Within ML-r2SCAN+rVV10, C13H20Br2O5 (P1) is found to have an energy of formation of -0.31 eV per atom.